Task: estimate the ML-r2SCAN+rVV10 with HSE06 band edges result for the Ni (100)–single-layer ZrS₂ interface (remark: this method failed a lab check).
Answer: n-type SBH 0.54 eV

Task: estimate the ML-HSE06 result for rhombohedral Ca3 K1 Mo1 O6 (R3̄c).
Answer: ε_∞ 3.92